ML-DFT (r2SCAN) gives Zn4Nb4ZrHfB4 in Pm a shear modulus of 110 GPa.